Machine-learning estimates, not calculations

Calculations on N on O's site next to interstitial Co in monoclinic HfO2 (space group P21/c) with ML-predicted HSE06 yield an association energy for (N_O-Co_i)^0 formed from N_O^- + Co_i^+ (energy released on pairing) of 0.62 eV.
With estimated HSE06, we obtain for a pair made of arsenic at the silicon position and tungsten at the carbon position in 4H-carborundum (remark: shallow levels aren't counted) a (0/+) thermodynamic transition level above the valence band edge of 2.88 eV.
With surrogate HSE06, we obtain for a pair made of copper at the gallium position and fluorine at the nitrogen position in gallium mononitride an association energy for neutral defects (energy released on pairing) of 5.72 eV.
Calculations on Mo on Ga's site next to interstitial Cu in beta-Ga2O3 (space group C2/m) with ML-HSE06 (remark: shallow levels aren't counted) yield a (-/+) thermodynamic transition level above the valence band edge of 4.07 eV.
With ML-estimated HSE06, we obtain for a pair made of carbon at the aluminum position and manganese at the aluminum position in α-aluminum(III) oxide (remark: shallow levels aren't counted) a (2+/3+) thermodynamic transition level above the valence band edge of 0.69 eV.
With surrogate HSE06, we obtain for Pd on Si's site next to interstitial N in diamond cubic Si (space group Fd-3m) an association energy for neutral defects (energy released on pairing) of 1.4 eV.
Calculations on a pair made of arsenic at the silicon position and the carbon interstitial in zinc-blende Si0.5Ge0.5 (space group F-43m) (an ordered alloy) with ML-estimated HSE06 yield an association energy for (As_Si-C_i)^- formed from As_Si^+ + C_i^2- (energy released on pairing) of 0.97 eV.
Calculations on a pair made of sodium at the indium position and the indium vacancy in bixbyite diindium trioxide (space group Ia-3) with surrogate HSE06 yield an association energy for Fermi energy at the conduction band edge (energy released on pairing) of -0.85 eV.
Calculations on a pair made of silicon at the oxygen position and yttrium at the zirconium position in baddeleyite (zirconium(IV) oxide) with ML-HSE06 yield an association energy for (Si_O-Y_Zr)^+ formed from Si_O^2+ + Y_Zr^- (energy released on pairing) of 0.78 eV.
With ML-HSE06, we obtain for a pair made of cadmium at the gallium position and the carbon interstitial in gallium(III) antimonide an association energy for (Cd_Ga-C_i)^- formed from Cd_Ga^- + C_i^0 (energy released on pairing) of 0.27 eV.
With ML-estimated HSE06, we obtain for a pair made of the silicon vacancy and the potassium interstitial in alpha-quartz silicon(IV) oxide an association energy for (V_Si-K_i)^2- formed from V_Si^3- + K_i^+ (energy released on pairing) of 5.12 eV.
With estimated HSE06, we obtain for La on Ce's site next to interstitial K in ceria (CeO2) (space group Fm-3m) an association energy for neutral defects (energy released on pairing) of 3.29 eV.
With estimated r2SCAN, we obtain for diffusion of interstitial hafnium in zinc-blende ZnS (2+ charge state) a migration barrier of 1.29 eV.
With estimated HSE06, we obtain for a pair made of lanthanum at the tin position and niobium at the tin position in tetragonal rutile tin(IV) oxide (remark: shallow levels aren't counted) a (0/+) thermodynamic transition level above the valence band edge of 0.44 eV.
With ML-estimated HSE06, we obtain for a pair made of arsenic at the oxygen position and germanium at the magnesium position in magnesium monoxide (remark: shallow levels aren't counted) a (-/+) thermodynamic transition level above the valence band edge of 4.87 eV.
Calculations on C on N's site next to P on N's site in h-BN (space group P63/mmc) with ML-predicted HSE06 yield an association energy for (C_N-P_N)^+ formed from C_N^0 + P_N^+ (energy released on pairing) of 1.15 eV.
With ML-predicted HSE06, we obtain for oxygen-vacancy-assisted migration of oxygen-site carbon in bixbyite scandium sesquioxide (2+ charge state) a migration barrier of 1.78 eV.
With estimated r2SCAN, we obtain for P migration by the interstitial mechanism in ZnSe (space group F-43m) (zinc-blende, charge 0) a migration barrier of 0.73 eV.
With surrogate HSE06, we obtain for a pair made of arsenic at the nitrogen position and tantalum at the aluminum position in aluminium nitride an association energy for (As_N-Ta_Al)^+ formed from As_N^0 + Ta_Al^+ (energy released on pairing) of 0.59 eV.
Calculations on diffusion of interstitial germanium in zinc-blende boron monoarsenide (neutral charge state) with estimated r2SCAN yield a migration barrier of 1.38 eV.
With ML-estimated HSE06, we obtain for a pair made of potassium at the indium position and the beryllium interstitial in indium monophosphide an association energy for (K_In-Be_i)^+ formed from K_In^- + Be_i^2+ (energy released on pairing) of 1.36 eV.
With estimated HSE06, we obtain for a pair made of rhenium at the indium position and the gallium vacancy in indium gallium zinc oxide (space group P2/m) (an ordered alloy) an association energy for Fermi energy at mid-gap (energy released on pairing) of 2.91 eV.
With ML-HSE06, we obtain for a pair made of indium at the hafnium position and sulfur at the oxygen position in ordered Hf0.5Zr0.5O2 (space group Pc) (an ordered alloy) (remark: shallow levels aren't counted) a (+/3+) thermodynamic transition level above the valence band edge of 1.8 eV.
Calculations on interstitial Cl next to interstitial N in diamond-cubic Ge (space group Fd-3m) with surrogate HSE06 yield an association energy for (Cl_i-N_i)^0 formed from Cl_i^+ + N_i^- (energy released on pairing) of 1.63 eV.
Calculations on a pair made of tantalum at the hafnium position and zirconium at the silicon position in zircon-type hafnium(IV) silicate with surrogate HSE06 yield an association energy for (Ta_Hf-Zr_Si)^- formed from Ta_Hf^- + Zr_Si^0 (energy released on pairing) of 0.61 eV.
With ML-predicted HSE06, we obtain for Mg on La's site next to Sb on La's site in rhombohedral LaAlO3 (space group R-3c) an association energy for Fermi energy at the conduction band edge (energy released on pairing) of 0.05 eV.
Calculations on a pair made of boron at the silicon position and the chromium interstitial in β-trisilicon tetranitride (space group P63/m) with ML-predicted HSE06 yield an association energy for (B_Si-Cr_i)^- formed from B_Si^- + Cr_i^0 (energy released on pairing) of 0.64 eV.
Calculations on a pair made of boron at the germanium position and the fluorine interstitial in α-quartz germanium(IV) oxide (space group P3121) with ML-predicted HSE06 yield an association energy for (B_Ge-F_i)^+ formed from B_Ge^0 + F_i^+ (energy released on pairing) of 1.4 eV.